Mg-Ag-Rh compound Mg12Ag3Rh2 in Cmmm, orthorhombic by ML-r²SCAN → K_0 59 GPa
La-Zn-Bi compound La2ZnBi4 in P-4m2, tetragonal by ML-r²SCAN → K_0 53 GPa
PdCuSi in C2/m by ML-r²SCAN → K_0 164 GPa
Ru-Ag compound RuAg2 in P-3m1, trigonal by ML-r²SCAN → K_0 142 GPa
barium neodymium cobalt oxide (BaNd2CoO5) in Immm, orthorhombic by ML-r2SCAN+U → K_0 130 GPa
Mg4Zn3Sn in P3m1 by ML-r²SCAN → K_0 53 GPa
Ta4Ga2CN in P63/mmc by ML-r²SCAN → K_0 218 GPa
zirconium scandium manganese boride (Zr4ScMn3B4) in P1, triclinic by ML-r²SCAN → K_0 127 GPa